ML-r²SCAN+rVV10 with HSE06 band edges predicts that a cubic LaCd (111)/orthorhombic PdS$_2$ (001) Schottky contact (remark: this method failed a lab check) has an electron barrier of 0.3 eV. ML-r²SCAN+rVV10 with HSE06 band edges gives a hexagonal Ru (10$\bar{1}$0)/LaIrO$_3$ (001) [Pnma] Schottky contact (remark: this method failed a lab check) an electron barrier of 1.4 eV.